Compound	Space group	Method	Effective mass of electrons [m_0]
C2H5ClFeO4	P2_1/c, monoclinic	ML-r²SCAN+rVV10	25.3